compound & symmetry & system & functional & result \\
\hline
TaP (tantalum monophosphide) & Pm$\bar{3}$m & (110)-oriented surface & ML-RPBE & RPBE adsorption energy of H -0.3 eV \\
NiRhZnGe & I$\bar{4}$m2 & (100)-oriented surface & an ML model of the study of adsorption in HSE06+D4 (starting from r²SCAN's structures) & HSE06+D4 adsorption energy of hydrogen -0.6 eV \\
Zr$_2$Ni$_3$Ge & P6$_3$/mmc & (0001)-oriented surface & ML-RPBE & RPBE E$_{ad}$(OH) -1.3 eV \\
Ni3Ge2Ga & Pmmn & (110) surface & ML-r2SCAN meta-GGA & E$_{ads}$(O) from r2SCAN 0.5 eV \\
Ni$_2$HfO$_4$ & Pbca & (001)-oriented surface & an ML model of the study of adsorption in HSE06+D4 (starting from r²SCAN's structures) & HSE06+D4 adsorption energy of hydrogen 0.0 eV \\
Ni9AlGe2 & P4/mmm & (001) surface & ML-RPBE & RPBE adsorption energy of H -0.6 eV \\
PdIn & P63/mmc & (11-20) surface & an ML model of the study of adsorption in HSE06+D4 (starting from r²SCAN's structures) & HSE06+D4 adsorption energy of sulfur -0.7 eV \\
MnGa6Sn5 & Cmmm & (010) surface & ML-RPBE & RPBE adsorption energy of H 0.4 eV \\
Ti5Ru4Ag & P4/mmm & (101) surface & an ML model of the study of adsorption in HSE06+D4 (starting from r²SCAN's structures) & HSE06+D4 adsorption energy of hydrogen -1.2 eV \\
Ti$_6$V$_9$Co$_9$Ge$_{10}$Ru$_6$ & P4mm & (100)-oriented surface & ML-RPBE & RPBE adsorption energy of N -1.9 eV \\
W4ReSi10 & I4/m & (310) surface & ML-RPBE & RPBE adsorption energy of C 2.0 eV \\
BaAg$_4$In$_4$ & P4$_2$/nmc & (102)-oriented surface & ML-RPBE & RPBE adsorption energy of N 1.0 eV \\